Estimated by a model fitted to DFT

[ML-HSE06] 4H-SiC, Bi substituting for C with a vacant C site as its nearest neighbour: defect-pair binding energy for Bi_C(+1) + v_C(0) → Bi_C–v_C(+1) = 2.32 eV
[ML-HSE06] wurtzite GaN (P63mc), one F atom in place of a host N atom with an extra Be atom between lattice sites as its nearest neighbour (remark: shallow levels aren't counted): transition level above valence band (+4/+2) = 1.43 eV